Estimates, from a fitted model

compound | ML-estimated bandgap [eV]
Cl7K3Zn2, 6.0
EuSn0.24Ir3.76In2Ge4, 0.26
CsHoSe2, 3.0
Rb2CdGeS4 [Pc], 3.1
AgBr12I7Rb6Te3, 1.7
Er0.5Dy0.5AgW2O8, 3.4
BiTe3Y, 0.26
AlSe3Yb, 1.8
O6Rb2SSn, 4.5
CdGeK2S4, 3.3
Cl6Cs1.78K0.22Pt [Fm-3m, #225], 2.1
FeHoSe3, 0.56
Ga2S5, 2.6
N0.98C0.02, 7.5
LiP2, 1.9
Al0.46In0.54CuSe2, 1.6
BaCaSn0.08Ge0.92O4, 5.0
Rb2CsYCl6, 6.8
C0.8N0.2, 3.2
Zr0.79Ti0.21S3, 1.6
B3CsP2Se10, 2.5
Sr0.95Ba0.05I2, 5.4
Ag5Cl2PSe4 [Amm2, #38], 2.3
Ca2InNdTe5, 1.3
Rb0.99Cs0.01CeS2, 2.6
Cl3La3MoO6, 3.4
Ga1.8Cu0.2S2.7, 2.6
FH2O5PrS, 7.0
LiP0.5Si0.5, 1.6
BaMoS4, 2.1
CdCuO2, 1.6
MnP15, 0.78